Output of a DFT surrogate for real and hypothetical materials (not simulated directly):

When ordered Mo0.875W0.125Si2 in P3_121 is calculated with ML-GGA-PBEsol, the formation energy from the elements is -0.5 eV per atom.
We ran ML-r²SCAN+rVV10 with HSE06 band edges on silver pertechnetate (001) (I4_1/a) covered by copper(I) sulfide (100) (P4_32_12) and found that its valence band lineup (Cu2S measured from AgTcO4) is 1.7 eV.
We ran ML-r²SCAN+rVV10 on bismuth(0001)/magnesium fluoride (100) (rutile type) (remark: this method failed a lab check) and found that its separation work is 0.2 J m-2.
When zinc pyrovanadate (110) (C2/m) with a PdCoO2(0001) (R-3m) overlayer is calculated with ML-r²SCAN+rVV10 (remark: this method failed a lab check), the ideal work of separation (W_sep) is 2.4 J m-2.
We ran ML-r²SCAN+rVV10 on amorphous In–Ca–Te (43 at.% In, 33 at.% Ca and 24 at.% Te) (remark: a learned potential made the glass) and found that its density is 4.8 g cm⁻³.
When potassium bromide (110) (Fm-3m) covered by Sb2Te2Se(0001) (R-3m) is calculated with ML-r²SCAN+rVV10 with HSE06 band edges, the valence band lineup (Sb2Te2Se measured from KBr) is 2.1 eV.
When Fr8BaCa6SiH24 in P-1 (at 300 K) is calculated with ML-r²SCAN, the kL (no isotope scattering) is 1.3 W m-1 K-1.
When amorphous Ge–Si–As–Te (22 at.% Ge, 33 at.% Si, 4 at.% As and 41 at.% Te) is calculated with an ML model of a learned potential, the density is 4.5 g cm⁻³.
When amorphous BGePOx (B:Ge:P = 50:31:19) is calculated with ML-r²SCAN+rVV10 (remark: a learned potential made the glass), the energy of formation is -2.2 eV per atom.
We ran an ML model of a learned potential on amorphous Si96Ti4 oxide and found that its density is 2.2 g cm⁻³.
We ran ML-r²SCAN on LaZr3N4 in Pm-3m and found that its estimated VBM–CBM gap is 0.0 eV.
We ran ML-r²SCAN on SrCdSbH in P4/nmm and found that its electronic dielectric permittivity εel (r2SCAN meta-GGA) is 10.
When amorphous HfSrAlOx (Hf:Sr:Al = 54:25:21) is calculated with ML-r²SCAN (remark: a learned potential made the glass), the static relative permittivity is 15.
We ran ML-r²SCAN on the samarium–sulfur anti-site defect pair in SmInS3 in Pmc2_1 (charge: 0) and found that its swap energy ΔE_swap for two nearby atoms is 6.1 eV.
When YRh/germanium(111) is calculated with ML-r²SCAN with HSE06 band edges (remark: this method failed a lab check), the electron barrier height is 0.4 eV.
We ran ML-HSE06 + spin-orbit coupling on In0.25Al0.375Ga0.375P/Hg0.0625Mg0.9375S0.8125Se0.1875 on GaAs(110) (remark: this method failed a lab check) and found that its conduction band lineup (Hg0.0625Mg0.9375S0.8125Se0.1875 measured from In0.25Al0.375Ga0.375P) is -0.1 eV.
When the (10-12) facet of Zr4InB2 in P6_3/mmc is calculated with ML-r²SCAN, the vacuum work function is 3.5 eV.
We ran ML-HSE on LiBeAl2Sb3 in Cmcm and found that its ion-clamped dielectric constant is 12.
When MgGeSe3 in P21/m is calculated with ML-r²SCAN+rVV10 (remark: without LO-TO splitting), the highest phonon wavenumber at q = 0 (without LO–TO splitting) is 342 1/cm.
When Co on AlN(000-1) is calculated with ML-r²SCAN with HSE06 band edges (remark: this method failed a lab check), the electron barrier height is 3.0 eV.
We ran ML-HSE06 + spin-orbit coupling on a Ge1−xSnx (x = 0.125)/GaAs1−xPx (x = 0.6875) heterostructure, strained to GaAs0.25P0.75 (001) (remark: this method failed a lab check) and found that its conduction band lineup (GaAs0.3125P0.6875 measured from Ge0.875Sn0.125) is 0.5 eV.
When a niobium gallium carbide (0001) (P6_3/mmc)/Sr3P2O8(0001) (R-3m) stack is calculated with ML-r²SCAN+rVV10 with HSE06 band edges (remark: this method failed a lab check), the electron barrier height is 2.8 eV.
We ran ML-r²SCAN+U on Cd3OF5 in P4_2/mmc and found that its effective mass of a hole (m*h) is 7 m₀.
When an yttrium indium oxide/lead metastannate heterostructure, strained to SrHf0.5Ge0.5O3 (001) is calculated with an ML model of a dielectric-dependent hybrid + spin-orbit coupling (remark: this method failed a lab check), the valence band lineup (YInO3 measured from PbSnO3) is -0.4 eV.